Rough figures, taken from calculations and perturbed at random

Formula & Space group & Case & Theory & Result \\
\hline
HfZrO4 & Pc & La on Hf's site next to Si on Hf's site, an ordered alloy & approximate HSE06 & association energy (neutral defects, isolated defects minus complex) 1.31 eV \\
diamond cubic elemental silicon & Fd$\bar{3}$m & defect pair of substitutional As and substitutional C & approximate HSE06 & association energy (As$_{Si}^{+1}$ + C$_{Si}^{0}$ + 2 e⁻ -> (As$_{Si}$-C$_{Si}$)$^{-1}$, isolated defects minus complex) 0.04 eV \\
2H-moly disulfide & - & defect pair of a C-for-S substitution and a F-for-S substitution & approximate HSE06 & association energy (C$_{S}^{0}$ + F$_{S}^{0}$ -> (C$_{S}$-F$_{S}$)$^{0}$, isolated defects minus complex) 0.74 eV \\
wurtzite beryllium monoxide & P6$_3$mc & defect pair of an O vacancy and an interstitial H atom & approximate HSE06 & association energy (V$_{O}^{-2}$ + H$_{i}^{-1}$ -> (V$_{O}$-H$_{i}$)$^{-3}$, isolated defects minus complex) 0.66 eV \\